These calculated values have been blurred a little, so none is exact.

Applied to H_i–H_i in β-CSi, approximate r²SCAN gives the binding energy (positive if they attract) (H_i(-1) + H_i(+1) → H_i–H_i(0)) as about 0.9 eV.
If you need the shift of the band offsets (In0.5Al0.5As less In0.5Ga0.5As) for an interfacial Fe impurity occupying the Al, Ga or In site in the In0.5Al0.5As-on-In0.5Ga0.5As(001) heterostructure (1.44·10¹⁴ at./cm²), approximate HSE gives 0.00 eV.
The approximate r2SCAN+rVV10 with HSE06 band edges prediction for the electron barrier from the lower sheet into the upper of a WSe2/HfNCl van der Waals heterostructure is about 0.3 eV.
The approximate r²SCAN prediction for the transition level above valence band (-1/-2) of Na_Mg–Li_Mg in rock salt MgO is 0.72 eV.
Applied to a Σ27(115) grain boundary in Cu with C in hole 1 and S for its roomy atom and its tight atom taken out, approximate r2SCAN (Ansatz, relaxing) gives the segregation energy per defect as -1.0 eV.
Method: approximate HSE; property: transition level above valence band (0/-1); structure: Vac_O–Ta_Hf in ordered Hf0.5Zr0.5O2 (Pc, ordered alloy phase); value: about 4.77 eV.
Result for the a-Ti0.62(Si,Ge)0.38/Si0.5Ge0.5 junction (sample 4) with one Ge atom of the amorphous film (site 6, next to 7 Ti and 2 Si) replaced by Ga, approximate HSE06 (VASP, unrelaxed) level, segregation energy from the bulk: about -0.71 eV.
Result for YOBr on CF, approximate r2SCAN+rVV10 with HSE06 band edges level, electron barrier from the lower sheet into the upper: about 1.6 eV.
